Machine-learning estimates, not calculations

* orthorhombic potassium triselenide (010) with an orthorhombic dicalcium germanide (001) overlayer: ML-r2SCAN+rVV10 interface separation energy 1.46 J/m2